Within ML-r2SCAN, TaRu6Al5 in Immm is found to have an elastic stiffness constant C11 of 395 GPa.
Within ML-r2SCAN, tetragonal Fe2Mn5S8 in I4/mmm is found to have a maximum on-site magnetic moment of 4 μB.
LaAg2ScTe2Se2 in P21/m was studied in ML-HSE06, where its magnetic moment per atom equals 0.00 μB/atom.
Fm-3m TaC(100) on I4/m Zr5Te4(100) was studied in ML-r2SCAN+rVV10, where its contact potential equals 0.1 eV.
Within ML-r2SCAN, tetragonal In5NiGd in P4/mmm is found to have a R(450 nm) of 63 %.
Within ML-r2SCAN shifted to the HSE06 gap, SrTa8O14 in Pbam is found to have a refractive index along the c axis at 589 nm of 3.4.
Within ML-r2SCAN, SrHf3Mg5Rh13 in Cmmm is found to have a lowest bare plasma energy over all polarisations of 3.1 eV.
Within ML-r2SCAN, rhombohedral ZnAgPdCa in R3m is found to have a L* of 84.
Within ML-r2SCAN, trigonal Al8Co3Sc3 in P31m is found to have a resistivity–mean free path product along the best axis of 19 ×10⁻¹⁶ Ω m².
orthorhombic TiScB4 in Pbam was studied in ML-r2SCAN, where its absorptive part of the interband relative permittivity at 3 eV equals 13.
Mg2Pt2N3 in C2/m was studied in ML-r2SCAN, where its R(650 nm) equals 40 %.
Within ML-r2SCAN, orthorhombic SnIr4La in Imm2 is found to have a real permittivity ε′ at 633 nm of -6.
Within ML-r2SCAN, tetragonal Zn5Au2Ni in I4/mmm is found to have a lowest plasmon frequency of 12 eV.
orthorhombic AlCu2NiY in Imm2 was studied in ML-r2SCAN, where its negative ratio of transverse to axial strain equals 0.38.
trigonal SnCa2Cl6 in P-31m was studied in ML-r2SCAN+rVV10, where its ω_max equals 295 1/cm.